ML-r2SCAN+rVV10 with HSE06 band edges predicts that P-6m2 WC(10-10) on Pa-3 RuTe2(110), fit 3 (remark: this method failed a lab check) has a Schottky barrier Φn of -0.4 eV. ML-r2SCAN+rVV10 with HSE06 band edges predicts that TaSi2(10-10) [P6422]/SrO(100) [Fm-3m], fit 2 (remark: this method failed a lab check) has a Schottky barrier Φn of 1.0 eV. ML-r2SCAN+rVV10 with HSE06 band edges gives Cmcm TiSi2(010) on P-4m2 Si3Ge(110) [diamond structure (100)] (remark: this method failed a lab check) a Schottky barrier Φn of 0.4 eV. ML-r2SCAN+rVV10 with HSE06 band edges gives TaGe2(0001) [P6222]/LuNbO4(110) [C2/c] (remark: this method failed a lab check) a Schottky barrier Φn of 1.5 eV.